Estimates, from a fitted model

For each compound: ML-estimated formation energy [eV per atom]; ML-estimated thermal conductivity [W/(m K)]; ML-estimated atomic volume Ω [Å^3]; ML-estimated hardness H [GPa]
Ta2Hg4O9, -1.68 2.14 14.48 3.65
CeAs2, -1.14 2.25 23.5 4.60
VNi3S4, -0.68 4.54 15.79 3.95
CRe3 [P-6m2, No. 187], -0.12 38.1 12.20 12.3
MgScSi2, -0.49 29.0 17.65 5.5
Ho2SnS5, -1.65 1.40 20.4 3.77
Na2H2SO5, -1.72 1.55 11.37 1.19
YN6, -0.04 4.58 13.94 2.41
AlN3Br6, -0.45 1.46 32.0 0.93
LiBrO3, -0.74 1.43 13.27 2.56
LuO2, -3.35 6.8 12.09 10.0
NaScH2CO5, -2.14 2.23 10.81 2.88
Bi2CoO4 [P4_2/mbc, No. 135], -1.29 1.91 15.35 2.76
GaO3Sc, -3.11 11.5 10.99 11.9
CeO, -3.16 15.5 16.16 6.4
MgH4(BrO)2, -1.36 1.60 14.37 0.87
K3BF6, -3.15 1.34 15.50 1.38
BeTlBr2Cl3, -1.08 0.63 29.5 0.73
PbS2, -0.36 1.46 23.6 1.59
BrF2KO2, -1.14 0.84 17.35 0.83
S2Te3, 0.00 1.63 28.8 0.98
Tb2MnAl2S7, -1.72 1.19 21.4 3.30
In2TeO6, -1.67 19.3 12.03 7.7
CsBr2, -1.42 0.484 41.7 0.365